ML-r2SCAN meta-GGA predicts that monoclinic V₅Se₂ (#12) has a compression modulus of 101 GPa.
ML-r2SCAN meta-GGA gives tetragonal BaLa₂Mg₂Ga (#123) a compression modulus of 31 GPa.
ML-r2SCAN meta-GGA predicts that YSc3C3 (R3c) has a compression modulus of 113 GPa.
ML-r2SCAN meta-GGA gives CdFe4TcAs4 (Pnnm) a compression modulus of 90 GPa.
ML-r2SCAN+rVV10 predicts that monoclinic C₃H₈NaO₆P (#14) has a compression modulus of 26 GPa.
ML-r2SCAN meta-GGA predicts that orthorhombic Zr₃Rh (#63) has a compression modulus of 114 GPa.
ML-r2SCAN meta-GGA predicts that LaV4Ga2 (Pmm2) has a compression modulus of 85 GPa.
ML-r2SCAN meta-GGA gives orthorhombic Sc₃Ag₄Ti₄ (#58) a compression modulus of 94 GPa.
ML-r2SCAN+rVV10 predicts that RbBa15LiAl2Zn21 (P4/mmm) has a compression modulus of 26 GPa.
ML-r2SCAN meta-GGA predicts that orthorhombic Ba₃SrSi₄O₁₂ (#47) has a compression modulus of 73 GPa.
ML-r2SCAN meta-GGA predicts that monoclinic La₂TiAl (#11) has a compression modulus of 43 GPa.
ML-r2SCAN+rVV10 gives tetragonal TcNi₆Ga (#123) a compression modulus of 230 GPa.
ML-r2SCAN meta-GGA gives orthorhombic HfScSiRu₇ (#38) a compression modulus of 241 GPa.
ML-r2SCAN meta-GGA predicts that Sc3Ti9FeRu3 (Pm) has a compression modulus of 119 GPa.
ML-r2SCAN meta-GGA gives orthorhombic Ta₃Rh₁₃ (#38) a compression modulus of 281 GPa.
ML-r2SCAN meta-GGA gives orthorhombic LaGeH (#63) a compression modulus of 70 GPa.
ML-r2SCAN meta-GGA gives rhombohedral Ti₇Ru₆Os₃Sb₄ (#160) a compression modulus of 213 GPa.
ML-r2SCAN meta-GGA gives Hf12Al3Sn (P4/mmm) a compression modulus of 114 GPa.
ML-r2SCAN+rVV10 gives Y4PdTeSe2 (P2/m) a compression modulus of 73 GPa.
ML-r2SCAN meta-GGA gives La2MgPd3Si4 (Cm) a compression modulus of 111 GPa.
ML-r2SCAN meta-GGA gives Ag7Zr6F31 (R-3) a compression modulus of 88 GPa.
ML-r2SCAN meta-GGA gives cubic Be₉AlZn₂Cu₆ (#224) a compression modulus of 136 GPa.
ML-r2SCAN meta-GGA gives rhombohedral Pr₂₅Pd₈Pt₁₂ (#148) a compression modulus of 69 GPa.
ML-r2SCAN+rVV10 gives tetragonal Ba₅La₂Sc₃Sb₅ (#129) a compression modulus of 37 GPa.